Throughout this document, values are a machine-learned model's estimates of what the named functional would produce, not calculations or measurements. Some random noise has been added.

The ML-HSE06 prediction for the total binding energy (energy released on assembling the neutral cluster from isolated neutral defects) of a complex of one vacancy and two Se and two As on adjoining lattice sites in Si (Fd-3m) is 9.2 eV.
When a vacancy with three C and one N on neighbouring lattice sites in silicon is treated with ML-HSE06, the cluster binding energy (isolated neutral vacancy and dopants minus the neutral cluster) is about 3.8 eV.
The ML-HSE06 prediction for the full dissociation energy (cost of separating the cluster into a vacancy and individual dopants, all neutral) of a cluster of two Sn and one Zn substituted next to a vacancy in Ge is 1.99 eV.
Entry for an interstitial Nb atom attached to a vacancy whose nearest neighbours include one Ga in germanium: ML-HSE06 trapping energy (energy released when the neutral cluster binds one more neutral interstitial) = about 2.73 eV.
ML-HSE06 puts the neutral-pair binding energy for a single Sr atom replacing Ge and a substitutional Mg atom in adjacent positions in the germanium lattice at 2.71 eV.
Evaluating the neutral-pair binding energy (positive when the pair is more stable than its separate neutral parts) for SiGe, ordered as zinc blende (the real alloy is random) containing the Fe interstitial and the H-on-Ge substitution as nearest neighbours with ML-HSE06 gives about 3.2 eV.
For the binding energy of the added interstitial of the complex formed when the Sc interstitial joins the Se4V cluster in silicon (remark: all defects neutral), ML-HSE06 yields 1.1 eV.
